amorphous SiO₂/HfO₂ with a mixed-oxide dipole layer (75% C, 25% Li) by ML-DFT (r2SCAN) (remark: a learned potential made the glass; this method failed a lab check; the HfO2 is largely crystalline) => Vth change -0.935 V
amorphous SiO₂/HfO₂ with a mixed-oxide dipole layer (75% V, 25% P) by ML-DFT (r2SCAN) (remark: a learned potential made the glass; this method failed a lab check; the HfO2 is largely crystalline) => Vth change -0.303 V
amorphous SiO₂/HfO₂ with a mixed-oxide dipole layer (75% Sn, 25% Th) by ML-DFT (r2SCAN) (remark: a learned potential made the glass; this method failed a lab check; the HfO2 is largely crystalline) => Vth change -0.100 V
amorphous SiO₂/HfO₂ with a mixed-oxide dipole layer (75% Y, 25% Na) by ML-DFT (r2SCAN) (remark: a learned potential made the glass; this method failed a lab check; the HfO2 is largely crystalline) => Vth change -0.820 V
amorphous SiO₂/HfO₂ with a mixed-oxide dipole layer (75% V, 25% Ga) by ML-DFT (r2SCAN) (remark: a learned potential made the glass; this method failed a lab check; the HfO2 is largely crystalline) => Vth change -0.105 V
amorphous SiO₂/HfO₂ with a mixed-oxide dipole layer (75% Rb, 25% Lu) by ML-DFT (r2SCAN) (remark: a learned potential made the glass; this method failed a lab check; the HfO2 is largely crystalline) => Vth change -1.687 V
amorphous SiO₂/HfO₂ with a mixed-oxide dipole layer (75% P, 25% Eu) by ML-DFT (r2SCAN) (remark: a learned potential made the glass; this method failed a lab check; the HfO2 is largely crystalline) => Vth change -0.468 V
amorphous SiO2/HfO2 with an oxide layer of 75% Nd and 25% Tc by ML-DFT (r2SCAN) (remark: a learned potential made the glass; this method failed a lab check; the HfO2 is largely crystalline) => Vth change -0.467 V
amorphous SiO₂/HfO₂ with a mixed-oxide dipole layer (75% Sr, 25% Zr) by ML-DFT (r2SCAN) (remark: a learned potential made the glass; this method failed a lab check; the HfO2 is largely crystalline) => Vth change -0.946 V
amorphous SiO₂/HfO₂ with a mixed-oxide dipole layer (50% B, 50% Al) by ML-DFT (r2SCAN) (remark: a learned potential made the glass; this method failed a lab check; the HfO2 is largely crystalline) => Vth change 0.023 V
amorphous SiO2/HfO2 with an oxide layer of 50% Ta and 50% Tm by ML-DFT (r2SCAN) (remark: a learned potential made the glass; this method failed a lab check; the HfO2 is largely crystalline) => Vth change -0.083 V
amorphous SiO₂/HfO₂ with a mixed-oxide dipole layer (50% Ca, 50% La, 10.9×10¹⁴ cations/cm²) by ML-DFT (r2SCAN) (remark: a learned potential made the glass; this method failed a lab check; the HfO2 is largely crystalline) => Vth change -0.789 V
amorphous SiO₂/HfO₂ with a mixed-oxide dipole layer (50% Be, 50% Mg) by ML-DFT (r2SCAN) (remark: a learned potential made the glass; this method failed a lab check; the HfO2 is largely crystalline) => Vth change -0.148 V
amorphous SiO₂/HfO₂ stack with a layer of holmium oxide by ML-DFT (r2SCAN) (remark: a learned potential made the glass; this method failed a lab check; the HfO2 is largely crystalline) => Vth change -0.340 V
amorphous SiO₂/HfO₂ with a dipole layer of U oxide (10.9×10¹⁴ cations/cm²) by ML-DFT (r2SCAN) (remark: a learned potential made the glass; this method failed a lab check; the HfO2 is largely crystalline) => Vth change -0.257 V
amorphous SiO2/HfO2 with an oxide layer of 50% Rb and 50% Tb by ML-DFT (r2SCAN) (remark: a learned potential made the glass; this method failed a lab check; the HfO2 is largely crystalline) => Vth change -1.210 V
amorphous SiO₂/HfO₂ with a mixed-oxide dipole layer (75% Li, 25% Dy) by ML-DFT (r2SCAN) (remark: a learned potential made the glass; this method failed a lab check; the HfO2 is largely crystalline) => Vth change -0.763 V
amorphous SiO₂/HfO₂ with a dipole layer of Tb oxide (10.9×10¹⁴ cations/cm²) by ML-DFT (r2SCAN) (remark: a learned potential made the glass; this method failed a lab check; the HfO2 is largely crystalline) => Vth change -0.410 V
amorphous SiO₂/HfO₂ with a mixed-oxide dipole layer (75% Ba, 25% Lu) by ML-DFT (r2SCAN) (remark: a learned potential made the glass; this method failed a lab check; the HfO2 is largely crystalline) => Vth change -1.128 V
amorphous SiO2/HfO2 with an oxide layer of 75% Sr and 25% Sc by ML-DFT (r2SCAN) (remark: a learned potential made the glass; this method failed a lab check; the HfO2 is largely crystalline) => Vth change -0.958 V
amorphous SiO₂/HfO₂ with a mixed-oxide dipole layer (75% Ta, 25% Bi) by ML-DFT (r2SCAN) (remark: a learned potential made the glass; this method failed a lab check; the HfO2 is largely crystalline) => Vth change -0.369 V
amorphous SiO₂/HfO₂ with a mixed-oxide dipole layer (50% Be, 50% Ce) by ML-DFT (r2SCAN) (remark: a learned potential made the glass; this method failed a lab check; the HfO2 is largely crystalline) => Vth change -0.318 V
amorphous SiO₂/HfO₂ with a mixed-oxide dipole layer (75% Sc, 25% Pr) by ML-DFT (r2SCAN) (remark: a learned potential made the glass; this method failed a lab check; the HfO2 is largely crystalline) => Vth change -0.268 V
amorphous SiO₂/HfO₂ with a mixed-oxide dipole layer (50% Ca, 50% Sc, 10.9×10¹⁴ cations/cm²) by ML-DFT (r2SCAN) (remark: a learned potential made the glass; this method failed a lab check; the HfO2 is largely crystalline) => Vth change -0.524 V